| Formula | Space group | System | Functional | Remark | Result |
|---|---|---|---|---|---|
| Hf6Zr3Ga3Ag3Au | Cmmm, #65 | - | ML-DFT (r2SCAN) | - | phonon-limited resistivity at 300 K 66 μΩ cm |
| Sr4PtGe2O10(131) slab | Cmce, #64 | from the bulk band edges | ML-hybrid DFT (HSE06) | - | ionization energy 6.5 eV |
| Zn solute in Al at 750 K | - | - | ML-DFT (r2SCAN) | - | free energy of segregation to grain boundaries -0.2 eV |
| melt-quenched amorphous Hf-Al-O-N (cation ratio Hf:Al = 52:48, N/(N+O) = 0.43) | - | - | ML-r2SCAN+rVV10 | a learned potential made the glass | density 7.2 g/cm³ |
| Al0.75In0.25Sb/Al0.1875Ga0.8125As0.75Sb0.25 heterojunction on a (001) AlAs substrate | - | - | ML-HSE06 + SOC | this method failed a lab check | hole barrier from the first layer into the second 0.6 eV |
| KDySe2 | R-3m, #166 | K self-interstitial, in the growth limit that most favours this defect | ML-r2SCAN+rVV10 with HSE06 band edges | further charges may be stable | formation energy with Fermi level in mid gap 1.0 eV |
| Sr3Zn3W2O12 | Ia-3d | - | ML-DFT (r2SCAN) | - | bulk modulus 131 GPa |
| Cs2Cd2O3 | C2/m, #12 | - | ML-DFT (r2SCAN) | - | mean electron effective mass 0.3 m_e |
| YCuZn | P-62m, #189 | - | ML-DFT (r2SCAN) | - | predicted band gap 0.0 eV |
| Rh(111)/NaTaO3(001) interface | - | - | ML-r2SCAN+rVV10 with HSE06 band edges | - | electron barrier 0.7 eV |
| melt-quenched amorphous Si0.64B0.21Ca0.15Ox | - | - | ML-DFT (r2SCAN) | a learned potential made the glass | static dielectric constant 5.1 |
| TaCuSi(112) slab | P4/nmm, #129 | - | ML-DFT (r2SCAN) | - | work function 4.6 eV |